Output of a DFT surrogate for materials that may not exist (not calculations):

According to ML-r²SCAN, ZnCoSr₂ [I4₁md] has a modulus of rigidity of 13.6 GPa.

According to ML-r2SCAN+rVV10 with HSE06 band edges, P replacing Sn in SnPt₂S₆ [C2/m] (remark: further charges may be stable) has a trap level E_t − E_v (+/0) of 1.42 eV.

According to ML-r²SCAN, amorphous Co75Zr14Mo11 (remark: a learned potential made the glass; the modulus is about 15% above a fully relaxed glass's) has a tensile modulus of 143 GPa.

According to ML-r²SCAN, amorphous La₀.₅₉Si₀.₃₆Ti₀.₀₅O₁.₃₀₄N₀.₂₆₇ (remark: a learned potential made the glass) has an E_form of -3.09 eV/atom.

At the ML model of a learned potential level, amorphous Ga₅₇Ge₁₂As₃₁ (at.%) shows a specific mass of 4.84 g/cm^3.

According to ML-r2SCAN+rVV10, K₂SiF₆(110) deposited on HfSiO₄(100) (remark: this method failed a lab check) has an interfacial work of separation of 0.72 J m-2.

According to ML-r2SCAN+rVV10, RbLuS₂(101̄4) deposited on CuAl₂(211), fit 3 (remark: this method failed a lab check) has an interfacial work of separation of 0.89 J m-2.

According to ML-r2SCAN with HSE06 band edges, Ca on c-BN(110) (remark: this method failed a lab check) has a Schottky barrier Φ_n of 2.15 eV.

According to ML-r²SCAN, Zn and Ca on each other's sites in ZnCa2 [C2/c] (charge: 0) has an antisite pair formation energy (nearby sites) of 1.80 eV.

According to ML-r²SCAN, Pd₃Co₂Si [R3̄m] has a predicted band gap of 0.00 eV.

At the ML-r²SCAN level, MoTiN₂ [P2₁/m] shows a modulus of rigidity of 186 GPa.

At the ML-r²SCAN level, the AlGaN₂(101̄0)/AuIn₂ interface shows an interfacial energy per unit area (γ_int) of 1.78 J m-2.

According to ML-r²SCAN, an Ir₃Cu₂Ga₅(1 0 1) slab [I4̄] has a r2SCAN-calculated adsorption energy E_ads for H₂O of -0.57 eV.

According to ML-r2SCAN+rVV10, NaPb2InS4 [I4/mmm] has an E_f of -0.83 eV/atom.

According to an ML model of a dielectric-dependent hybrid + SOC, the BaZrO₃–LaSc₀.₅Y₀.₅O₃ heterointerface on BaZrO₃(001) (remark: this method failed a lab check) has an E_c(LaSc₀.₅Y₀.₅O₃) - E_c(BaZrO₃) of 1.46 eV.

According to ML-r²SCAN, CuTmSrS₃ [P1̄] (remark: 4f levels left out) has a predicted band gap of 1.37 eV.

At the ML-r2SCAN+U level, V₂Hf₂O₉ [Cmce] shows an E_f of -3.07 eV/atom.

According to ML-r2SCAN+rVV10, a neutral U vacancy in UScCsS₅ [Cmcm] (U-rich) has a formation enthalpy of 7.34 eV.

According to ML-r²SCAN, SnIrSr [C2/m] has an ω_p of 2.99 eV.

At the ML model of a dielectric-dependent hybrid + SOC level, the K₀.₅Ag₀.₅NbO₃–KTa₀.₂₅Sb₀.₇₅O₃ heterointerface on Ba₀.₅Pb₀.₅SnO₃(001) (remark: this method failed a lab check) shows an E_c(KTa₀.₂₅Sb₀.₇₅O₃) - E_c(K₀.₅Ag₀.₅NbO₃) of -0.68 eV.

According to ML-r²SCAN, the InAlAs₂(001)/Eu interface has an interfacial energy per unit area (γ_int) of -3.04 J m-2.

According to ML-r2SCAN+U, Cu16Sc7TiO32 [C2] has an E_f of -1.84 eV/atom.

At the ML-HSE06 level, ordered Cs₀.₅K₁.₅O [Pn3̄m] shows a predicted band gap of 2.82 eV.

According to ML-r2SCAN+rVV10, a RuO₂(110) contact to monolayer BiOI has an unrelaxed interfacial cleavage energy of 0.39 J m-2.

At the ML-HSE06 level, MnCo₂S₄ [Fd3̄m] shows a predicted band gap of 1.75 eV.

At the ML-r²SCAN level, a MoMn₇Ta₉Zr₇(0001) slab [P6̄] shows a surface formation energy of 2.30 J m-2.

According to ML-r2SCAN+rVV10 with HSE06 band edges, the GaBO₃(101̄4)/CdTe(110) interface has an E_v(GaBO₃) - E_v(CdTe) of -3.60 eV.

According to ML-r²SCAN, Y2Al5CrPd [P63/mmc] has a predicted band gap of 0.00 eV.

At the ML-r²SCAN level, a dilute W solute in Zr [P63/mmc] shows a solution energy E_sol (elemental solute reference) of 1.41 eV.

At the ML-r²SCAN level, a SnZnNa₂O₄(1 0 1̄) slab [Pc] shows a VBM depth below vacuum of 5.48 eV.

According to ML-HSE06+D3, VZnCu₂Te₄ [I4̄2m] (remark: without LO-TO splitting) has a maximum zone-center phonon frequency (no LO-TO splitting) of 254 cm^-1.

According to ML-r²SCAN, a neutral Ir vacancy in Ru₃Ir₈CoMg₄ [Cmmm] (Ir-rich) has a formation enthalpy of 1.34 eV.